# Surrogate-model predictions

A (10-12)-oriented surface of HgCa2Te3 (#164) (from the bulk band edges) was studied in ML-r²SCAN+rVV10, where its VBM depth below vacuum equals 4.85 eV.